Neural-network predictions for materials that may not exist:

compound & theory & remark & electron barrier [eV] \\
\hline
monoclinic Bi$_2$In$_4$S$_9$(001) contacted by cubic VIr$_3$(110) & ML-r²SCAN+rVV10 with HSE06 band edges & this method failed a lab check & 0.57 \\
cubic CaO(100) contacted by hexagonal MoP(10$\bar{1}$1) & ML-r²SCAN+rVV10 with HSE06 band edges & this method failed a lab check & 2.19 \\
orthorhombic NdRhO$_3$(011) contacted by tetragonal WSi$_2$(001) & ML-r²SCAN+rVV10 with HSE06 band edges & this method failed a lab check; 4f levels left out & 0.85 \\
rhombohedral Bi$_2$Te$_2$S(0001) contacted by tetragonal Pt$_3$Ge(101) & ML-r²SCAN+rVV10 with HSE06 band edges & this method failed a lab check & -0.59 \\
cubic BeSe(111)A contacted by hexagonal WC(10$\bar{1}$0), fit 3 & ML-r²SCAN+rVV10 with HSE06 band edges & this method failed a lab check & 1.89 \\
orthorhombic AlInN$_2$(010) [wurtzite (10-10)] contacted by monoclinic MoO$_2$(10$\bar{1}$) & ML-r²SCAN+rVV10 with HSE06 band edges & this method failed a lab check & 0.78 \\
trigonal BaSb$_2$O$_6$(11$\bar{2}$0) contacted by cubic Na(110) & ML-r²SCAN+rVV10 with HSE06 band edges & this method failed a lab check & 0.60 \\
hexagonal AlN(11$\bar{2}$0) contacted by tetragonal Mo$_2$N(100) & ML-r²SCAN+rVV10 with HSE06 band edges & this method failed a lab check & 2.70 \\
cubic Cs$_2$GeF$_6$(111) contacted by hexagonal Tm(0001) & ML-r²SCAN+rVV10 with HSE06 band edges & this method failed a lab check; 4f levels left out & 0.56 \\
Pm-3m YPt3(100) on Pnma NdBO3(101), fit 3 & ML-r²SCAN+rVV10 with HSE06 band edges & this method failed a lab check; 4f levels left out & 2.79 \\
P42/mnm RuO2(100) on P42/mnm MgSb2O6(100) & ML-r²SCAN+rVV10 with HSE06 band edges & this method failed a lab check & 0.67 \\
cubic Li$_2$S(111) contacted by orthorhombic HfGe$_2$(001) & ML-r²SCAN+rVV10 with HSE06 band edges & this method failed a lab check & 2.27 \\
cubic Si(110) contacted by trigonal PtSe$_2$(0001) & ML-r²SCAN+rVV10 with HSE06 band edges & this method failed a lab check & 0.39 \\
cubic GaAs(110) contacted by orthorhombic PtSi(101) & ML-r²SCAN+rVV10 with HSE06 band edges & this method failed a lab check & 0.80 \\
I4/mcm CoSn2(101) on P-3m1 SrMg2As2(0001) & ML-r²SCAN+rVV10 with HSE06 band edges & this method failed a lab check & 1.03 \\
monoclinic HfSe$_3$(001) contacted by tetragonal Ta$_2$Si(101) & ML-r²SCAN+rVV10 with HSE06 band edges & this method failed a lab check & 0.06 \\
cubic Ba$_2$MgWO$_6$(100) contacted by cubic NbN(100) & ML-r²SCAN+rVV10 with HSE06 band edges & this method failed a lab check & 0.42 \\
Pnma NiSi(001) on Pm-3m KZnF3(100) & ML-r²SCAN+rVV10 with HSE06 band edges & this method failed a lab check & 2.04 \\
4H SiC(0001)B contacted by trigonal PtSe$_2$(0001), fit 2 & ML-r²SCAN+rVV10 with HSE06 band edges & this method failed a lab check & 2.09 \\
Pa-3 CuS2(110) on Fm-3m KI(100) & ML-r²SCAN+rVV10 with HSE06 band edges & this method failed a lab check & 3.55 \\
monoclinic CuNbO$_3$(110) contacted by cubic Cu(110) & ML-r²SCAN+rVV10 with HSE06 band edges & this method failed a lab check & 0.41 \\
rhombohedral Ge$_4$As$_2$Te$_7$(0001) contacted by orthorhombic Pd$_3$Te$_2$(110) & ML-r²SCAN+rVV10 with HSE06 band edges & this method failed a lab check & 0.24 \\
Pm-3m LaSn3(100) on P63mc AlN(11-20) & ML-r²SCAN+rVV10 with HSE06 band edges & this method failed a lab check & 2.60 \\
tetragonal Cu$_2$S(101) contacted by cubic CoSi(100) & ML-r²SCAN+rVV10 with HSE06 band edges & this method failed a lab check & 0.71 \\